Estimates, from a fitted model

Each compound, then its ML-estimated E_g [eV]
Cs2KCrCl6 = 2.78
Lu2Ni0.9Fe0.1MnO6 = 1.54
CsHfTe5 = 0.83
CdB2Se4 = 2.86
In3AsP2 = 1.06
K2Al3AgSe6 = 2.76
Cu2Zn0.67Cd0.33SnS4 = 1.43
RbRhCu2S4 = 1.01
Mn0.94Zn0.06Se = 2.95
Rb0.8Tl0.2NdTe2 = 1.83
Zn0.6Cd0.4Se = 2.18
Cs3AsP3S9 = 2.52
ordered MgSe0.5Te0.5 = 3.47
Cs0.4Rb0.6GaCdSe3 (#63) = 2.45
BaS0.947O0.053 = 3.64
NaP2Sb = 1.33
Cs0.95Rb0.05H = 4.19
Y1.84La0.16O3 = 5.75
Rb2TeBr4S2 = 2.15
Lu2Si0.85Sn0.15O5 = 5.93
Rb2Hg1.5Ba0.5Te3 = 1.68
Co3B2As2H18Se0.05O19.95 = 3.52
LiGd(W2O5)2 = 1.10
Ga0.85In0.15S = 2.45